# A fitted model's guesses for real and hypothetical materials (not calculations)

Fe2O5As [P21/c], V_O^{0}, O-rich; ML-r2SCAN+U; formation energy E_f 2.44 eV
AlMo2NiC2 [P63/mmc], V_C^{0}, C-rich; ML-DFT (PBEsol); formation energy E_f 0.40 eV
Si2Se3 [Pnma], V_Se^{0}, Se-rich; ML-r2SCAN+rVV10; formation energy E_f 1.78 eV
orthorhombic WO3 [Pbcn], V_W^{0}, W-rich; ML-r2SCAN meta-GGA; formation energy E_f 14.10 eV
Tm2Sr2O5 [Ima2], V_O^{0}, O-rich; ML-r2SCAN meta-GGA; formation energy E_f 6.44 eV
GaCuCs2I6 [Pm], V_Ga^{0}, Ga-rich; ML-r2SCAN+rVV10; formation energy E_f 1.95 eV
AlPtRh6 [C2/m], V_Pt^{0}, Pt-rich; ML-r2SCAN meta-GGA; formation energy E_f 2.05 eV
Mo3Co3C [Fd-3m], neutral C vacancy, C-rich; ML-r2SCAN meta-GGA; formation energy E_f 1.03 eV
Li6TeO6 [R-3m], V_Li^{0}, Li-rich; ML-r2SCAN meta-GGA; formation energy E_f 4.66 eV
Au3Pt3Ni2Zr5Sb2 [C2], V_Au^{0}, Au-rich; ML-r2SCAN meta-GGA; formation energy E_f 1.80 eV
FeRu2Ir6 [C2/m], neutral Fe vacancy, Fe-rich; ML-r2SCAN meta-GGA; formation energy E_f 2.28 eV
Bi2CoO4 [P-421c], neutral O vacancy, O-rich; ML-r2SCAN+U; formation energy E_f 3.25 eV
Ba3Sr2Si2N6 [C2/c], neutral Sr vacancy, Sr-rich; ML-r2SCAN meta-GGA; formation energy E_f 4.59 eV
Sr2CaZnN [P4/mmm], neutral Zn vacancy, Zn-rich; ML-r2SCAN meta-GGA; formation energy E_f 0.68 eV
Nb2SnO6 [P-31m], V_O^{0}, O-rich; ML-r2SCAN meta-GGA; formation energy E_f 5.24 eV
AlLi6Cl9 [P-31m], V_Cl^{0}, Cl-rich; ML-r2SCAN+rVV10; formation energy E_f 4.44 eV